Approximate values from a learned model for real and hypothetical materials (not calculations).

Ba₂PbB₆O₁₂ (No. 148) was studied in ML-r2SCAN, where its ΔHf equals -2.65 eV atom⁻¹.
SrLaCuTe₂S (No. 63) was studied in ML-r²SCAN+rVV10, where its ΔHf equals -1.63 eV atom⁻¹.